Calculated results with some random noise added

wurtzite AlN, substitutional Ga on the Al sublattice next to a V_N vacancy | approximate HSE06 | fixed-charge binding energy (q = 0) 0.76 eV
α-Al2O3, nearest-neighbour configuration of the F_O substitutional defect and Zr substituting for Al | approximate HSE06 | binding energy for all-neutral constituents 1.75 eV
4H-SiC, complex of Be on the Si site and substitutional Ti on the Si sublattice | approximate HSE06 | charge-neutral pair binding energy 0.05 eV
β-Ga2O3, nearest-neighbor pair of a Be_Ga substitution and an Al atom occupying a Ga site | approximate HSE06 | binding energy for all-neutral constituents -0.18 eV
wurtzite ZnO in P63mc, Na in place of one Zn atom next to S substituting for O | approximate HSE06 (remark: a level of Na_Zn may be missing; the host may rearrange around S_O(+2)) | fixed-charge binding energy for Na_Zn(-1) + S_O(+2) → Na_Zn–S_O(+1) 1.27 eV
HfZrO4 in Pc, complex of Al at a Hf site and substitutional Ga on the Hf sublattice, an ordered alloy | approximate HSE06 | energy lowering upon pairing, Al_Hf(-1) + Ga_Hf(-1) → Al_Hf–Ga_Hf(-2) 0.37 eV
polar orthorhombic HfO2, Ti on Hf's site next to a vacancy of O | approximate HSE06 | binding energy (attraction positive) for Ti_Hf(-1) + v_O(0) → Ti_Hf–v_O(-1) 0.37 eV
wurtzite GaN in P63mc, B on Ga's site next to Zn on Ga's site | approximate HSE06 | binding energy (Fermi level at the valence band's top) 0.33 eV
zinc-blende SiGe in F-43m, C on the Si sublattice and P substituting for Si on neighbouring sites, an ordered alloy | approximate HSE06 (remark: C_Si–P_Si(+1) can rearrange into a lower defect; C_Si(0) can rearrange into a lower defect; P_Si(+1) can rearrange into a lower defect) | binding energy (positive if they attract) (C_Si(0) + P_Si(+1) → C_Si–P_Si(+1)) 0 eV
monoclinic ZrO2, vacant O site next to a V_O vacancy | approximate HSE06 | binding energy (positive if they attract) (v_O(+1) + v_O(+1) → v_O–v_O(+2)) -0.4 eV
bixbyite Y2O3, O at an interstitial site paired with a single H interstitial at nearest-neighbour distance | approximate HSE06 | binding energy of the +1 complex 0.03 eV
silicon, complex of S on the Si site and the Si vacancy | approximate HSE06 | binding energy for S_Si(0) + v_Si(-1) → S_Si–v_Si(-1) 2.44 eV